Formula  Space group  Theory  Static ε_r
LaO4P  P-1  ML-r2SCAN+U  12.1